# Learned estimates of DFT results for real and hypothetical materials

Calculations on Ba2NiSn2O7 (P-421m) with ML-r2SCAN+U yield a vibrational contribution to the free energy at 600 K of -91 meV/atom. With ML-r2SCAN+U, we obtain for Sr4FeSbO8 (Cmmm) an elastic constant C33 of 232 GPa. With ML-r2SCAN with spin–orbit coupling, we obtain for ReAgO2F4 (P-42_1m, No. 113) a band gap Eg including spin-orbit coupling (r2SCAN) of 2.0 eV. With ML-r²SCAN, we obtain for intermetallic ScRhAu6 (P4/mmm, No. 123) a 400–700 nm absorption cross section per volume of a sphere in water in the small-particle limit of 15 μm²/μm³.